A machine-learned model estimated all of the following values to approximate the stated functional; they are not calculations or measurements. Some random noise has been added.

Checked the surrogate HSE06 stepwise interstitial binding energy for the dopant-decorated vacancy Ge3V in silicon with a single N interstitial attached (remark: all defects neutral) and got 3.7 eV.
With the surrogate r2SCAN functional, the interfacial segregation energy for Na (bcc) on SiGe(110) with one Ag atom in an interstitial position at the interface (remark: an idealized interface) works out to -2.2 eV.
The surrogate HSE06 functional places the neutral-pair binding energy (positive when the pair is more stable than its separate neutral parts) for an extra Fe atom between lattice sites and Co on a host lattice site on neighbouring sites in germanium at about 2.12 eV.
For the Mo interstitial and one As atom in place of a host In atom on neighbouring sites in zinc-blende InP (remark: all defects neutral), the pairwise binding energy at the surrogate HSE06 level of theory is 2.0 eV.
For the binding energy (energy released when two neutral defects form a neutral pair) for the Pd interstitial next to substitutional Ca on the Hf site in HfO2 (P21/c), the surrogate HSE06 value is about 5.58 eV.
Note on interstitial Mo next to the O monovacancy in HfO2 (Pca21): pair binding energy (neutral charge states, negative if unbound) with surrogate HSE06 is 1.6 eV.
The pairwise binding energy for the nearest-neighbour configuration of H at a site normally held by O and the Ti_Ge substitutional defect in rutile GeO2 (remark: all defects neutral), according to surrogate HSE06, is 0.0 eV.
Surrogate r2SCAN energy of segregation (dopant at the optimal interface site minus dopant in the semiconductor) for interstitial S at the interface of WGe2 on Si(111) (remark: an idealized interface): -2.63 eV.
The value we adopt for the surrogate r2SCAN work of separation (relaxed, with the impurity staying on whichever surface gives the lower energy) of a layer of Sn(100) on a substrate of C49-type TiSi2(001) with 7.4e14 atoms/cm² of P sandwiched between them (remark: not checked against measurements) is 0.28 J/m².
Turning to La2SiO5(-101) (X1 oxyorthosilicate structure) coated with Mo(110), with Cl at 9.0 atoms per nm² at the boundary (remark: not checked against measurements), the surrogate r2SCAN work of separation amounts to about 0.12 J/m2.
For a system consisting of the Mo_i defect at the interface of Si(001) with an overlayer of amorphous Ta0.6Si0.4O2.3 (remark: an idealized interface; a learned potential made the glass), the surrogate r2SCAN interface segregation energy (lowest-energy interface site minus semiconductor bulk site) is about 0.5 eV.
When the interface between Ta(110) and HfC(001) (rock salt structure) containing P at an areal density of 4.7 nm^-2 (remark: not checked against measurements) is treated with surrogate r2SCAN, the relaxed adhesion energy (work per area to split the interface, minimized over which surface keeps the impurity) is about 1.80 J/m².
For SiGe, ordered as zinc blende (the real alloy is random) containing the vanadium-on-Si substitution and substitutional La on the Si site as nearest neighbours, we find the surrogate HSE06 defect binding energy (pair and separate parts all uncharged, positive means bound) to be 2.19 eV.
At the surrogate r2SCAN+rVV10 level, the work of separation (relaxed separated slabs minus the joined interface, per unit area, with the impurity on its preferred side) for the interface between Be(0001) and Nb-ended NbB2(0001) (aluminium diboride structure) containing Ti at a dose of 1.0e15 cm^-2 (remark: this method has passed no lab check, and failed one on pairs that react) is 3.77 J/m².
